# A fitted model's guesses for real and hypothetical materials (not first-principles results)

ML-r2SCAN meta-GGA run on RbO2H2F (P-42_1m) finished: me* = 0.85 m0
ML-r2SCAN meta-GGA run on FrPdCr2O8 (P-3) finished: me* = 4.2 m0